Properties predicted by machine learning for materials that may not exist.

* a-Ge25As17Se50S8 (at.%): ML-r²SCAN with HSE06's shift (remark: a learned potential made the glass; this method failed a lab check) estimated Tauc optical gap 1.53 eV
* a-(SiO2)0.726(B2O3)0.21(Al2O3)0.032(La2O3)0.032: ML-r²SCAN with HSE06's shift (remark: a learned potential made the glass; this method failed a lab check) estimated Tauc optical gap 7.00 eV
* a-Zr18Te47Se35 (at.%): ML-r²SCAN with HSE06's shift (remark: a learned potential made the glass; this method failed a lab check) estimated Tauc optical gap 0.91 eV
* a-(TiO2)0.57(Ta2O5)0.163(GeO2)0.267: ML-r²SCAN with HSE06's shift (remark: a learned potential made the glass; this method failed a lab check) estimated Tauc optical gap 4.30 eV
* amorphous Si24Se47Te29: ML-r²SCAN with HSE06's shift (remark: a learned potential made the glass; this method failed a lab check) estimated Tauc optical gap 1.33 eV
* a-Ge51As13Te36 (at.%): ML-r²SCAN with HSE06's shift (remark: a learned potential made the glass; this method failed a lab check) estimated Tauc optical gap 0.35 eV
* amorphous Ta60P19Ti12Co9 oxide: ML-r²SCAN with HSE06's shift (remark: a learned potential made the glass; this method failed a lab check) estimated Tauc optical gap 4.45 eV
* a-(Lu2O3)0.379(TiO2)0.621: ML-r²SCAN with HSE06's shift (remark: a learned potential made the glass; this method failed a lab check) estimated Tauc optical gap 4.35 eV
* amorphous Ge74Si26 oxide: ML-r²SCAN with HSE06's shift (remark: a learned potential made the glass; this method failed a lab check) estimated Tauc optical gap 5.24 eV
* amorphous Ge32Te40S28: ML-r²SCAN with HSE06's shift (remark: a learned potential made the glass; this method failed a lab check) estimated Tauc optical gap 0.77 eV
* amorphous Zr60Pb32As8 oxide: ML-r²SCAN with HSE06's shift (remark: a learned potential made the glass; this method failed a lab check) estimated Tauc optical gap 3.72 eV
* a-Ge14Si64As22 (at.%): ML-r²SCAN with HSE06's shift (remark: a learned potential made the glass; this method failed a lab check) estimated Tauc optical gap 1.22 eV
* a-(HfO2)0.411(BaO)0.324(SiO2)0.184(Al2O3)0.081: ML-r²SCAN with HSE06's shift (remark: a learned potential made the glass; this method failed a lab check) estimated Tauc optical gap 5.69 eV
* amorphous Ge15Si28Se57: ML-r²SCAN with HSE06's shift (remark: a learned potential made the glass; this method failed a lab check) estimated Tauc optical gap 1.81 eV
* amorphous As36Sb21Se43: ML-r²SCAN with HSE06's shift (remark: a learned potential made the glass; this method failed a lab check) estimated Tauc optical gap 1.12 eV
* Bi82As18 metallic glass (at.%): ML-r²SCAN with HSE06's shift (remark: a learned potential made the glass; this method failed a lab check) estimated Tauc optical gap 0.74 eV
* amorphous Al37Hf30Si23Y10 oxide: ML-r²SCAN with HSE06's shift (remark: a learned potential made the glass; this method failed a lab check) estimated Tauc optical gap 5.97 eV
* amorphous Al97B3 oxynitride with 50% N: ML-r²SCAN with HSE06's shift (remark: a learned potential made the glass; this method failed a lab check) estimated Tauc optical gap 4.20 eV
* a-(SiO2)0.824(P2O5)0.112(B2O3)0.065: ML-r²SCAN with HSE06's shift (remark: a learned potential made the glass; this method failed a lab check) estimated Tauc optical gap 7.90 eV
* a-(Nb2O5)0.504(HfO2)0.496: ML-r²SCAN with HSE06's shift (remark: a learned potential made the glass; this method failed a lab check) estimated Tauc optical gap 4.25 eV
* a-(B2O3)0.37(SiO2)0.493(ZrO2)0.137: ML-r²SCAN with HSE06's shift (remark: a learned potential made the glass; this method failed a lab check) estimated Tauc optical gap 6.27 eV
* a-(ZrO2)0.402(HfO2)0.34(TiO2)0.227(Ta2O5)0.031: ML-r²SCAN with HSE06's shift (remark: a learned potential made the glass; this method failed a lab check) estimated Tauc optical gap 4.40 eV
* a-Sb31Se50S19 (at.%): ML-r²SCAN with HSE06's shift (remark: a learned potential made the glass; this method failed a lab check) estimated Tauc optical gap 1.29 eV
* a-(SnO2)0.75(SrO)0.13(GeO2)0.12: ML-r²SCAN with HSE06's shift (remark: a learned potential made the glass; this method failed a lab check) estimated Tauc optical gap 2.59 eV
* a-As27Te61Se12 (at.%): ML-r²SCAN with HSE06's shift (remark: a learned potential made the glass; this method failed a lab check) estimated Tauc optical gap 0.70 eV
* a-Ge14Se86 (at.%): ML-r²SCAN with HSE06's shift (remark: a learned potential made the glass; this method failed a lab check) estimated Tauc optical gap 1.64 eV
* a-Ge39Te57S4 (at.%): ML-r²SCAN with HSE06's shift (remark: a learned potential made the glass; this method failed a lab check) estimated Tauc optical gap 0.43 eV
* a-(SiO2)0.758(Nb2O5)0.242: ML-r²SCAN with HSE06's shift (remark: a learned potential made the glass; this method failed a lab check) estimated Tauc optical gap 4.70 eV
* a-(SiO2)0.785(WO3)0.168(Y2O3)0.047: ML-r²SCAN with HSE06's shift (remark: a learned potential made the glass; this method failed a lab check) estimated Tauc optical gap 4.72 eV
* amorphous In56Al18Ag16Si10 oxide: ML-r²SCAN with HSE06's shift (remark: a learned potential made the glass; this method failed a lab check) estimated Tauc optical gap 2.49 eV
* a-SiO2–B2O3 (98 mol% SiO2, 2 mol% B2O3): ML-r²SCAN with HSE06's shift (remark: a learned potential made the glass; this method failed a lab check) estimated Tauc optical gap 8.13 eV
* a-Sb40Se14S46 (at.%): ML-r²SCAN with HSE06's shift (remark: a learned potential made the glass; this method failed a lab check) estimated Tauc optical gap 1.68 eV